CsLi2AlO3 (Ama2)
functional: ML-DFT-HSE06
estimated bandgap: 5.72 eV

LiNiCr(PO4)2 (Cm)
functional: ML-DFT-HSE06
estimated bandgap: 4.55 eV

Ti5Ta (P-62m)
functional: ML-DFT-HSE06
estimated bandgap: 0.00 eV

BaLaSi2NO5 (P2_1/c)
functional: ML-DFT-HSE06
estimated bandgap: 5.58 eV

Sr2LaNbN4 (Pmn2_1)
functional: ML-DFT-HSE06
estimated bandgap: 2.78 eV

La2Ta2O7I2 (P42/m)
functional: ML-DFT-HSE06
estimated bandgap: 2.53 eV

Al6O8(O2) (P-1)
functional: ML-DFT-HSE06
estimated bandgap: 5.46 eV

CsWO2(PO4) (Fddd)
functional: ML-DFT-HSE06
estimated bandgap: 4.58 eV

RuAu3P3 (P-31m)
functional: ML-DFT-HSE06
estimated bandgap: 0.00 eV

Na3ScLu2Se6 (C2/m)
functional: ML-DFT-HSE06
estimated bandgap: 2.56 eV

Al3GaHg2O8 (Im-3)
functional: ML-DFT-HSE06
estimated bandgap: 2.75 eV

LiGaSeS (C2/m)
functional: ML-DFT-HSE06
estimated bandgap: 3.26 eV

Fr2Te (P6_3/mmc)
functional: ML-DFT-HSE06
estimated bandgap: 1.99 eV

NdAgTi2O6 (Pmc2_1)
functional: ML-DFT-HSE06
remark: 4f levels left out
estimated bandgap: 3.59 eV

BaPb4O5 (C2/m)
functional: ML-DFT-HSE06
estimated bandgap: 2.44 eV

AgPS2 (R-3m)
functional: ML-DD-r²SCANH with spin-orbit coupling
estimated bandgap: 1.06 eV

N20H14Br2 (P2_1/c)
functional: ML-DFT-HSE06
estimated bandgap: 5.45 eV

Cs2OsI2Cl4 (I4/mmm)
functional: ML-DFT-HSE06
estimated bandgap: 1.41 eV

Rb3PO4 (Pmn2_1)
functional: ML-GW (G0W0 from r²SCAN)
estimated bandgap: 6.76 eV

C7H5F2NO (P2_1)
functional: ML-DFT-HSE06
estimated bandgap: 4.54 eV

BaSnS2 (P4/mmm)
functional: ML-DFT-HSE06
estimated bandgap: 0.32 eV

MgB14C5 (Cm)
functional: ML-DFT-HSE06
estimated bandgap: 2.64 eV

MnAgCuSe2 (Pnma)
functional: ML-HSE06+D3
estimated bandgap: 1.27 eV

BaSrGeO4 (I4mm)
functional: ML-DFT-HSE06
estimated bandgap: 4.19 eV

NaYW2O8 (I-4)
functional: ML-DFT-HSE06
estimated bandgap: 5.42 eV

Al12SiO20 (I23)
functional: ML-DFT-HSE06
estimated bandgap: 6.59 eV

SrLa2O4 (C2)
functional: ML-DD-RSH-CAM with spin-orbit coupling
estimated bandgap: 6.09 eV

CsPd15BS2 (P1)
functional: ML-GW (G0W0 from HSE06)
estimated bandgap: 0.72 eV

Sc3GaO6 (P1)
functional: ML-DFT-HSE06
estimated bandgap: 5.98 eV

C12H12Ag2N8Ga (P-421c)
functional: ML-DFT-HSE06
estimated bandgap: 4.40 eV

Cs3YCo2Cu6Se12 (P-1)
functional: ML-DFT-HSE06
estimated bandgap: 0.00 eV

Ba3Zr2S7 (Cmmm)
functional: ML-DFT-HSE06
estimated bandgap: 1.14 eV